Predictions of a model fitted to DFT (not simulated directly)

ML-r2SCAN+rVV10 run on glassy S-As-P-Sb (45 at.% As, 5 at.% P and 4 at.% Sb, balance S) (remark: a learned potential made the glass) finished: ΔEf = -0.03 eV atom⁻¹
ML-r2SCAN+rVV10 with HSE06 band edges run on cubic La₂Hf₂O₇ (110)/monoclinic ZrSe₃ (001) heterointerface finished: VBO (La₂Hf₂O₇ relative to ZrSe₃) = -0.78 eV
ML-r2SCAN+rVV10 run on film of rhombohedral KLaTe₂ (0001) on β-Mn-type Mo₃Al₂C (110) (remark: this method failed a lab check) finished: work of separation per unit area = 0.70 J m⁻²
ML-r²SCAN run on Al₂Ga₆Sn₃HgO₁₆ (P4₁22), pair of Sn_Ga and Ga_Sn antisite defects, charge: 0 finished: close anti-site pair energy = 0.98 eV
ML-r²SCAN run on Ni₄PtZn₅ (Cmmm) finished: predicted band gap = 0.00 eV
ML-r2SCAN+rVV10 run on amorphous Ta60Al40 oxide (remark: a learned potential made the glass) finished: mass density ρm = 6.28 g/cm³
ML-r2SCAN+rVV10 with HSE06 band edges run on F-43m CdS(110) on Pm-3m SrTiO3(100) finished: VBO (CdS relative to SrTiO₃) = 1.28 eV
ML-r2SCAN+rVV10 run on Pa2CCl (R-3m) finished: plasma energy = 3.05 eV
ML-r2SCAN+rVV10 run on K₆Sr₂CdH₃Br₉ (P3̄m1) finished: hole effective mass = 9.1 m0
ML-r2SCAN+rVV10 run on C₄P₂F₁₂(110) surface (P1̄) finished: ionization energy = 7.36 eV
ML-r2SCAN+rVV10 run on amorphous La74Sr26 oxide (remark: a learned potential made the glass) finished: Young's modulus = 66 GPa
ML-r2SCAN and r2SCAN+rVV10 run on W2Se3S (P-1) finished: εs = 12.0
ML-r2SCAN+rVV10 with HSE06 band edges run on In₂Te₃ (Cc), point defect Sb_{Te}, under the most favorable growth conditions for the defect (remark: further charges may be stable) finished: formation energy (EF = Eg/2) = 0.66 eV
ML-HSE06 + SOC run on In0.5625Al0.1875Ga0.25As0.8125P0.1875/MgSe on In0.625Al0.375As(001) (remark: this method failed a lab check) finished: CBO (MgSe relative to In₀.₅₆₂₅Al₀.₁₈₇₅Ga₀.₂₅As₀.₈₁₂₅P₀.₁₈₇₅) = 0.82 eV
ML-r2SCAN+U+rVV10 run on Y₆MgV₂Sb₃O₂₁(011̄) surface (P1̄) finished: ionization energy = 4.97 eV
ML-r²SCAN run on AcMg₂Al₂(101) surface (I4/mmm) finished: E_surf = 1.12 J m⁻²
ML-r²SCAN run on Hf₈CRh₄(0001) surface (R3̄m) finished: E_vac − EF = 3.62 eV
ML-HSE06 run on AgBiCdF₆(101̄0) surface (P6̄), from the bulk band edges finished: ionization energy = 7.42 eV
ML-r²SCAN run on crystalline Ni₃Al–a-HfO₂ interface, with 4.5 interfacial O atoms per nm² (remark: a learned potential made the glass) finished: unrelaxed work of adhesion = 3.21 J m⁻²
ML-r2SCAN and r2SCAN+rVV10 run on ZnBeTe2 (R3m) finished: εs = 9.2
ML-r²SCAN run on La3VCu11HO23 (C2/m) finished: hole effective mass = 5.3 m0
ML-r²SCAN run on Fe₃Pt (Imm2) finished: plasma energy = 5.88 eV
ML-r2SCAN+rVV10 run on amorphous Bi83Sn17 oxide (remark: a learned potential made the glass) finished: Young's modulus = 48.6 GPa
ML-HSE06 run on CuAsTeSe (P21/c), (110) surface, from the bulk band edges finished: ionization energy = 5.15 eV
ML-r2SCAN+rVV10 run on glassy tantalum hafnium gallium oxide (Hf/(Ta+Hf+Ga) = 0.29, Ga/(Ta+Hf+Ga) = 0.15) (remark: a learned potential made the glass) finished: mass density ρm = 7.79 g/cm³
ML-r2SCAN with HSE06 band edges run on BaZrN₂ (P4/nmm), point defect K_{Ba} (remark: further charges may be stable) finished: (+/0) thermodynamic transition level above the valence band edge = 0.01 eV
ML-HSE06 run on CsK₂TlCl₄(111) surface (P2/m), from the bulk band edges finished: ionization energy = 6.07 eV
ML-r2SCAN with HSE06 band edges run on Ba₃AlP₃ (Cmce), point defect V_{Al}, under the most favorable growth conditions for the defect (remark: further charges may be stable) finished: formation energy (EF = Eg/2) = 1.71 eV
ML-r2SCAN+rVV10 run on Ba₃CaZn₂W₂O₁₂ (R3m) finished: shear modulus of elasticity = 66 GPa
ML-r²SCAN run on AgCr₂PaO₈ (I4̄m2) finished: εs = 17.2
ML-r²SCAN run on GdVO4 (I41/amd), at 300 K finished: isotopically pure lattice thermal conductivity = 8.2 W/m-K
ML-r²SCAN run on Y₃Mg₃C (Fd3̄m), neutral point defect V_{C}, at the C-rich extreme finished: formation energy = 1.35 eV